* triclinic PoTe3O12 (space group P1), Po vacancy hopping, ion charge: 1, path: the easiest: ML-HSE06 on a learned potential's paths activation barrier for hopping 2.64 eV
* GdB4 (space group P4/mbm), B migration by the vacancy mechanism, path: the easiest: ML-r²SCAN on a learned potential's paths activation barrier for hopping 1.09 eV
* cubic Cr3Sc3C (space group Fd-3m), C vacancy hopping, path: the easiest: ML-r²SCAN on a learned potential's paths activation barrier for hopping 2.53 eV
* triclinic Ge4TeS3 (space group P-1), Ge vacancy hopping, ion charge: 2, path: the easiest: ML-HSE06 on a learned potential's paths activation barrier for hopping 0.76 eV